Compound  Functional  Remark  Young's modulus [GPa]
a-Ta₄₆Zn₈Se₄₆ (at.%)  ML-r2SCAN+rVV10  a learned potential made the glass  73